LaZn2 in Fd-3m | ML-r²SCAN | cohesive energy of the solid 2.62 eV/atom